Q: What does ML-DFT (r2SCAN) give for In2Cu3Ge in P63/mmc, hexagonal?
A: The modulus of rigidity (G) is 38 GPa.

Task: estimate the ML-DFT-PBEsol result for Al3Ti8Zr8Hf13 in R3m, rhombohedral.
Answer: modulus of rigidity (G) 49 GPa